Surrogate-model predictions

| compound | method | remark | result |
|---|---|---|---|
| NiAl(110) deposited on Ti-terminated CaTiO₃(010) | ML-r2SCAN+rVV10 | this method failed a lab check: a work of adhesion's change between two substrates | interface separation energy 1.11 J/m2 |
| DyH₂(111) [Fm3̄m] grown on RbSmS₂(0001) [R3̄m] | ML-r2SCAN+rVV10 | this method failed a lab check: work of separation | work of separation per unit area 0.1 J/m2 |
| CoSi(110) [P2₁3] grown on Zn₂SnO₄(010) [Imma] [spinel (110)] | ML-r2SCAN+rVV10 | this method failed a lab check: work of separation | work of separation per unit area 3.45 J/m2 |
| Mg₂GeO₄(110) [Fd3̄m] grown on TlBr(100) [Pm3̄m] | ML-r2SCAN+rVV10 | - | work of separation per unit area 0.85 J/m2 |
| BeTe(110) [F4̄3m] grown on AgInS₂(110) [I4̄2d] | ML-r2SCAN+rVV10 | - | work of separation per unit area 1.27 J/m2 |
| Pm-3m CsHgF3(110) on Fm-3m KCl(100) | ML-r2SCAN+rVV10 | - | work of separation per unit area 0.32 J/m2 |
| SrSb₂O₆(112̄0) [P3̄1m] grown on La₂O₂Se(0001) [P3̄m1] | ML-r2SCAN+rVV10 | - | work of separation per unit area 1.43 J/m2 |
| Fm-3m Ag(110) on P63/mmc Ru2B3(10-10) | ML-r2SCAN+rVV10 | - | work of separation per unit area 2.68 J/m2 |
| NiSb₂(010) [Pnnm] grown on NiSi₂(110) [Fm3̄m] | ML-r2SCAN+rVV10 | - | work of separation per unit area 1.48 J/m2 |
| P-3m1 ZrTe2(0001) on Cmcm HfTe5(010) | ML-r2SCAN+rVV10 | - | work of separation per unit area 0.24 J/m2 |
| Pt₂Ge(101̄1) [P6̄2m] grown on LuPd(110) [Pm3̄m] | ML-r2SCAN+rVV10 | - | work of separation per unit area 3.44 J/m2 |
| P-6m2 WC(10-10) on P4/nmm LaOBr(001) | ML-r2SCAN+rVV10 | this method failed a lab check: work of separation | work of separation per unit area 0.25 J/m2 |
| Ir₂Si(010) [Pnma] grown on ZrO₂(001) [P4₂/nmc] | ML-r2SCAN+rVV10 | this method failed a lab check: work of separation | work of separation per unit area 1.39 J/m2 |
| Al₃Sc(111) deposited on RuO₂(101) | ML-r2SCAN+rVV10 | this method has passed no lab check, and failed one on pairs that react | interface separation energy 4.17 J/m2 |
| Dy₂O₃(110) [Ia3̄] grown on CaCN₂(011̄2) [R3̄m] | ML-r2SCAN+rVV10 | - | work of separation per unit area 1.24 J/m2 |
| MgAg(100) [Pm3̄m] grown on ZrN(100) [Fm3̄m] | ML-r2SCAN+rVV10 | - | work of separation per unit area 2.16 J/m2 |
| LaRu₂(100) [Fd3̄m] grown on TiW(111) [Fd3̄m] [bcc (111)] | ML-r2SCAN+rVV10 | - | work of separation per unit area 4.7 J/m2 |
| NbTe₄(111) [P4/mcc] grown on PbI₂(0001) [P6₃mc] | ML-r2SCAN+rVV10 | this method failed a lab check: work of separation | work of separation per unit area 0.21 J/m2 |
| HfTe₅(010) [Cmcm] grown on TaN(101̄1) [P6̄m2] | ML-r2SCAN+rVV10 | - | work of separation per unit area 2.1 J/m2 |
| Pt₂Ge(112̄1) [P6̄2m] grown on NbGa₃(101) [I4/mmm] | ML-r2SCAN+rVV10 | - | work of separation per unit area 3.05 J/m2 |
| RbErO₂(0001) [R3̄m] grown on TbN(100) [Fm3̄m] | ML-r2SCAN+rVV10 | - | work of separation per unit area 0.15 J/m2 |
| ZrN(100) [Fm3̄m] grown on ZnSiN₂(010) [Pna2₁] | ML-r2SCAN+rVV10 | this method failed a lab check: work of separation | work of separation per unit area 1.8 J/m2 |
| Zn(0001) deposited on ZrC(001) | ML-r2SCAN+rVV10 | this method has passed no lab check, and failed one on pairs that react | interface separation energy 1.79 J/m2 |
| P6/mmm LaGa2(10-11) on I4/mmm La2BiO2(101) | ML-r2SCAN+rVV10 | - | work of separation per unit area 1.47 J/m2 |
| Au(111) [Fm3̄m] grown on Co₂MnGa(111) [Fm3̄m] | ML-r2SCAN+rVV10 | - | work of separation per unit area 3.22 J/m2 |
| ZrB₂(0001) [P6/mmm] grown on PdF₄(110) [Fdd2] | ML-r2SCAN+rVV10 | this method failed a lab check: work of separation | work of separation per unit area 9.41 J/m2 |
| NbPd₃(101) [I4/mmm] grown on TiW(100) [Fd3̄m] [bcc (100)] | ML-r2SCAN+rVV10 | - | work of separation per unit area 4.58 J/m2 |
| BaCu₂Se₂(101) [Pnma] grown on CaIn₂P₂(0001) [P6₃/mmc] | ML-r2SCAN+rVV10 | - | work of separation per unit area 1.48 J/m2 |
| InAs(100) [F4̄3m] grown on NaI(100) [Fm3̄m] | ML-r2SCAN+rVV10 | - | work of separation per unit area 0.44 J/m2 |
| Nb(100) [Im3̄m] grown on Hf(101̄1) [P6₃/mmc] | ML-r2SCAN+rVV10 | - | work of separation per unit area 4.08 J/m2 |
| Co₂Si(101) [Pnma] grown on SmRh(110) [Pm3̄m] | ML-r2SCAN+rVV10 | - | work of separation per unit area 3.51 J/m2 |
| La(100) [Fm3̄m] grown on Sr₂Nb₅O₉(001) [P4/mmm] | ML-r2SCAN+rVV10 | - | work of separation per unit area 1.98 J/m2 |